Estimated by a model fitted to DFT

- LiPb(11-20)/Th$_{3}$N$_{4}$(0001): estimated r²SCAN+rVV10 (remark: this method failed a lab check: work of separation) work of separation 0.98 J/m²
- Nb$_{2}$GaC(0001)/Y$_{3}$Ge$_{5}$(010): estimated r²SCAN+rVV10 work of separation 3.17 J/m²
- CaF$_{2}$(110)/BaB$_{2}$Se$_{6}$(001): estimated r²SCAN+rVV10 work of separation 0.44 J/m²
- Cr(110)/K-terminated cubic perovskite-structured KMgF$_{3}$(001) interface: estimated r²SCAN+rVV10 (remark: this method failed a lab check: a work of adhesion's change between two substrates) work of separation 0.27 J/m²
- I4/mmm Pt2Si(112) on P-3m1 HfSe2(0001): estimated r²SCAN+rVV10 (remark: this method failed a lab check: work of separation) work of separation 0.55 J/m²
- V$_{3}$S(110)/WC(10-10): estimated r²SCAN+rVV10 work of separation 4.27 J/m²
- TbMg(100)/SiSe$_{2}$(010): estimated r²SCAN+rVV10 (remark: this method failed a lab check: work of separation) work of separation 2.64 J/m²
- IrGe(001)/Ho(10-11): estimated r²SCAN+rVV10 work of separation 3.82 J/m²
- SrS$_{2}$(112)/ZnGa$_{2}$O$_{4}$(110): estimated r²SCAN+rVV10 work of separation 1.22 J/m²
- Pa-3 PtAs2(110) on P21/m HfS3(001): estimated r²SCAN+rVV10 work of separation 0.4 J/m²
- Zr$_{2}$InN(10-10)/Th(100): estimated r²SCAN+rVV10 work of separation 1.73 J/m²
- Ni(111)/CaGeN$_{2}$(110): estimated r²SCAN+rVV10 (remark: this method failed a lab check: work of separation) work of separation 2.08 J/m²
- Li(100)/Ag(100): estimated r²SCAN+rVV10 work of separation 1.79 J/m²
- P63/mmc VP(10-10) on P4/mbm YB4(001): estimated r²SCAN+rVV10 work of separation 2.37 J/m²
- Zr(0001)/Si-terminated FeSi-structured CoSi(111) interface: estimated r²SCAN+rVV10 (remark: this method has passed no lab check, and failed one on pairs that react) work of separation 4.66 J/m²
- Cu(111)/Co$_{2}$AlSi$_{2}$(11-20): estimated r²SCAN+rVV10 work of separation 3.19 J/m²
- hexagonal CuAlO$_{2}$(10-10)/MgGeAs$_{2}$(110): estimated r²SCAN+rVV10 work of separation 0.61 J/m²
- Rh(111)/Zr$_{2}$Ni(101): estimated r²SCAN+rVV10 work of separation 5.13 J/m²
- YPtSb(100)/RuSb$_{2}$(101): estimated r²SCAN+rVV10 work of separation 2.06 J/m²
- Ni(100)/AlPO$_{4}$(0001): estimated r²SCAN+rVV10 (remark: this method failed a lab check: work of separation) work of separation 1.57 J/m²
- Cmc21 MoP2(010) on P6/mmm TaB2(0001): estimated r²SCAN+rVV10 work of separation 3.24 J/m²
- Hf$_{3}$Te$_{2}$(001)/SiO$_{2}$(001) [P4$_{1}$2$_{1}$2]: estimated r²SCAN+rVV10 (remark: this method failed a lab check: work of separation) work of separation 0.54 J/m²
- C2/m Y2Si2O7(110) on Fd-3m C(111): estimated r²SCAN+rVV10 work of separation 1.72 J/m²
- Ba(110)/zircon-structured HfSiO$_{4}$(100) interface: estimated r²SCAN+rVV10 (remark: this method failed a lab check: a work of adhesion's change between two substrates) work of separation 0.89 J/m²
- monoclinic MoO$_{2}$(010)/TiGe$_{2}$(010): estimated r²SCAN+rVV10 work of separation 2.02 J/m²
- TaB$_{2}$(10-12)/YH$_{2}$(111): estimated r²SCAN+rVV10 work of separation 2.45 J/m²
- P42/mnm Ti2N(111) on P63/mmc Dy(0001): estimated r²SCAN+rVV10 work of separation 3.03 J/m²
- HoRh(110)/Ru(0001): estimated r²SCAN+rVV10 work of separation 3.8 J/m²
- ZrW$_{2}$(111)/Co$_{2}$MnSi(111): estimated r²SCAN+rVV10 work of separation 5.15 J/m²
- P-3m1 MgI2(0001) on F-43m CdSe(110): estimated r²SCAN+rVV10 work of separation 0.16 J/m²
- FeCo(110)/ZrGe$_{2}$(021): estimated r²SCAN+rVV10 work of separation 2.94 J/m²
- Bi$_{2}$Al$_{4}$O$_{9}$(001)/Ge(100): estimated r²SCAN+rVV10 work of separation 0.81 J/m²